Estimated by a model fitted to DFT

{"compound": "θ-Al2O3", "system": "nearest-neighbour configuration of S substituting for O and Cr at an interstitial site", "method": "estimated HSE06", "association energy for S_O(0) + Cr_i(+2) → S_O–Cr_i(+2) [eV]": 0.38}
{"compound": "monoclinic ZrO2", "system": "Cl_O-Re_Zr complex", "method": "ML-HSE06", "remark": "shallow levels aren't counted", "ε(+3/+2) referenced to the valence band edge [eV]": 2.52}
{"compound": "zinc-blende GaAs", "system": "Mg substituting for Ga paired with P replacing an As atom", "method": "ML-predicted HSE06", "pair binding energy (Mg_Ga(-1) + P_As(0) → Mg_Ga–P_As(-1)) [eV]": 0.19}
{"compound": "β-Ga2O3", "system": "Mo_Ga-Ga_i pair", "method": "ML-predicted HSE06", "binding energy (positive if they attract) (Mo_Ga(0) + Ga_i(+3) → Mo_Ga–Ga_i(+3)) [eV]": 0.61}
{"compound": "zinc-blende SiC", "system": "P atom occupying a Si site beside La in place of one Si atom", "method": "ML-predicted HSE06", "defect-pair binding energy for La_Si(-1) + P_Si(+1) → La_Si–P_Si(0) [eV]": 0.67}
{"compound": "monoclinic HfO2", "system": "nearest-neighbor pair of S substituting for O and Mn substituting for Hf", "method": "ML-HSE06", "binding energy evaluated at mid-gap [eV]": 1.23}